C5H4CaN2O5 (P21/c) was studied in ML-r2SCAN+rVV10, where its electron effective mass equals 6 m_e.
Be3 Br10 Cd1 Cs4 Se1 (R-3m) was studied in ML-r2SCAN+rVV10, where its electron effective mass equals 0.5 m_e.
Within ML-r2SCAN+rVV10, the francium rubidium silver arsenide FrRb2Ag3As2 (R-3m) is found to have an electron effective mass of 0.3 m_e.
Al1 Cs1 Po2 (C2/c) was studied in ML-r2SCAN+rVV10, where its electron effective mass equals 0.4 m_e.
MnZnGa2RhO8 (P21/c) was studied in ML-r2SCAN, where its electron effective mass equals 5 m_e.
the rubidium chromium bromide RbCrBr4 (P-1) was studied in ML-r2SCAN+U+rVV10, where its electron effective mass equals 4 m_e.
Within ML-r2SCAN, F16 Fr2 Ga3 K1 Pb2 (P2) is found to have an electron effective mass of 1.3 m_e.
Within ML-r2SCAN, the strontium technetium hydride Sr3TcH7 (P63/mmc) is found to have an electron effective mass of 1.3 m_e.
Within ML-r2SCAN+rVV10, H8 N10 O6 Sn4 (P-1) is found to have an electron effective mass of 1.4 m_e.
Within ML-r2SCAN+rVV10, the cerium thorium magnesium nitride Ce2Th3Mg5N10 (P212121) is found to have an electron effective mass of 15 m_e.
Within ML-r2SCAN, without spin-orbit coupling, over all directions, Fr9K3V4O16 (P-1) is found to have an electron effective mass of 0.7 m_e.
Within ML-r2SCAN+U, SrCr(PO4)2 (P-1) is found to have an electron effective mass of 5 m_e.
H2 O6 P2 Si1 (P-3m1) was studied in ML-r2SCAN+rVV10, where its electron effective mass equals 0.8 m_e.
Lu2MgSiO6 (P21/c) was studied in ML-r2SCAN, where its electron effective mass equals 0.7 m_e.
Br3 Cs2 Gd1 I3 K1 (P21/c) was studied in ML-r2SCAN, where its electron effective mass equals 36 m_e.
Within ML-r2SCAN, SrPCuSe2S (Cmcm) is found to have an electron effective mass of 0.6 m_e.
Within ML-r2SCAN, the copper gallium tungsten oxide CuGaW2O8 (C2/c) is found to have an electron effective mass of 2.0 m_e.
the cesium tantalum sulfide Cs2TaS3 (P-1) was studied in ML-r2SCAN+rVV10, where its electron effective mass equals 2.3 m_e.
Br1 F4 H13 Se6 (P2/c) was studied in ML-r2SCAN+rVV10, where its electron effective mass equals 1.0 m_e.
Bi1 Na2 O10 P3 (Pc) was studied in ML-r2SCAN, where its electron effective mass equals 2.3 m_e.
Within ML-r2SCAN+rVV10, Fe1 In2 S1 Se3 (R3m) is found to have an electron effective mass of 0.4 m_e.
Cs1 H2 Nb1 O3 S1 (Pnma) was studied in ML-r2SCAN, where its electron effective mass equals 2.3 m_e.
the manganese indium chromium sulfide MnInCrS4 (P4122) was studied in ML-r2SCAN+rVV10, without spin-orbit coupling, over all directions, where its electron effective mass equals 0.9 m_e.
Within ML-r2SCAN+rVV10, Cl6 I6 Li1 Sb2 Sc1 (R-3m) is found to have an electron effective mass of 1.1 m_e.
Ag1 F2 O8 Rb1 (C2/m) was studied in ML-r2SCAN, where its electron effective mass equals 5 m_e.
Within ML-r2SCAN, I1 O5 Rb3 (Cmcm) is found to have an electron effective mass of 0.6 m_e.
Within ML-r2SCAN, B2 Ba1 S6 Sr1 Zn1 (R-3m) is found to have an electron effective mass of 0.8 m_e.
Within ML-r2SCAN, B2 Mg3 N4 (I-4) is found to have an electron effective mass of 0.4 m_e.
Within ML-r2SCAN, Be6 N1 P1 Sb2 (Fm-3m) is found to have an electron effective mass of 0.24 m_e.
Cr1 Hf1 Mg1 O12 P3 (R3c) was studied in ML-r2SCAN+U, where its electron effective mass equals 12 m_e.
As2 Br2 Na5 (Cmce) was studied in ML-r2SCAN+rVV10, where its electron effective mass equals 1.0 m_e.
C9H11AlO2Se (P-1) was studied in ML-r2SCAN+rVV10, where its electron effective mass equals 5 m_e.